1. K4MgP2 (Pmma): ML-r²SCAN average electron effective mass 0.27 m₀
2. PdCu7O6 (C2/m, No. 12), (111) face: ML-r²SCAN+U specific surface energy 0.9 J/m^2
3. Pt6Pd12Ni3Cu4Ga2 (Amm2, No. 38), neutral V(Cu) center, Cu-rich regime: ML-r²SCAN energy of formation 1.1 eV
4. VSe2–1L InSe interface: ML-r²SCAN+rVV10 with HSE06 band edges (remark: this method failed a lab check) Schottky barrier height for electrons 1.1 eV